compound  symmetry  method  predicted band gap [eV]
Na₆InN₃  C2/m, no. 12  ML-HSE06  1.0
SrPbBr₄  P2₁/m, no. 11  ML-HSE06  4.3